Surrogate-model predictions

monoclinic HfO2 [P21/c], vacancy of O next to interstitial Mn
functional: ML-HSE06
binding energy (positive if they attract) (v_O(+2) + Mn_i(+1) → v_O–Mn_i(+3)): 0.43 eV